Machine-learning estimates, not calculations

crystal, theory, remark, work of separation [J/m²]
PdCoO2(01-15) (R-3m) on a SnNb2O6(100) (C2/c) substrate, surrogate r²SCAN+rVV10, this method failed a lab check: work of separation, 1.02
CdF2(111) (Fm-3m) on a BeSe(111)A (F-43m) substrate, surrogate r²SCAN+rVV10, -, 1.46
NiAl(110) (Pm-3m) on a Nb5Se4(110) (I4/m) substrate, surrogate r²SCAN+rVV10, -, 1.52
Cu3Au(111) (Pm-3m) on a BaTiSi3O9(0001) (P-6c2) substrate, surrogate r²SCAN+rVV10, this method failed a lab check: work of separation, 0.98
Zr2Ni(101) (I4/mcm) on an Ir3Si(001) (I4/mcm) substrate, surrogate r²SCAN+rVV10, -, 5.45
P21/m Ir4Si5(001) on Pnma NiGe(101), surrogate r²SCAN+rVV10, -, 2.83
I4/m Ti5Se4(110) on P213 RuSi(100), surrogate r²SCAN+rVV10, this method failed a lab check: work of separation, 2.02
Ru(10-10) (P6_3/mmc) on a TiTc(100) (Pm-3m) substrate, surrogate r²SCAN+rVV10, -, 5.51
R-3m RbErS2(10-14) on I-42d AgInSe2(110), surrogate r²SCAN+rVV10, -, 0.5
Ag(100) (Fm-3m) on a ScPd3(100) (Pm-3m) substrate, surrogate r²SCAN+rVV10, -, 3.27
NbC(100) (Fm-3m) on a TaN(100) (Fm-3m) substrate, surrogate r²SCAN+rVV10, -, 3.5
ScPd3(111) (Pm-3m) on a PaAs(100) (Fm-3m) substrate, surrogate r²SCAN+rVV10, -, 2.81